Surrogate-model predictions

formula  case  functional  pair binding energy (> 0 is attractive) for Fermi level in the middle of the gap [eV]
m-HfO₂  C at the Hf position adjacent to Ba at the Hf position (C_Hf–Ba_Hf)  estimated HSE06  1.63